formula, method, remark, Young's modulus [GPa]
amorphous La74Si14N12 oxide, ML-r2SCAN+rVV10, a learned potential made the glass, 80
amorphous In25As20Se55 (at.%), ML-r2SCAN+rVV10, a learned potential made the glass, 26.9
amorphous Co75Nb14P11, ML-DFT-r2SCAN, a learned potential made the glass; the modulus is about 15% above a fully relaxed glass's, 164
amorphous In54Zn26Sn20 oxide, ML-r2SCAN+rVV10, a learned potential made the glass, 109
amorphous Fe37Ge53P10 (at.%), ML-DFT-r2SCAN, a learned potential made the glass; the modulus is about 15% above a fully relaxed glass's, 91
"amorphous Nb2O5–TiO2–SiO2 (50.4 mol% Nb2O5, 31.6 mol% TiO2, 18 mol% SiO2)", ML-r2SCAN+rVV10, a learned potential made the glass, 73
"amorphous Sc2O3–SiO2–ZrO2 (46 mol% Sc2O3, 39.4 mol% SiO2, 14.6 mol% ZrO2)", ML-r2SCAN+rVV10, a learned potential made the glass, 116
"amorphous Bi2O3–TiO2–HfO2 (49.3 mol% Bi2O3, 25.4 mol% TiO2, 25.4 mol% HfO2)", ML-r2SCAN+rVV10, a learned potential made the glass, 63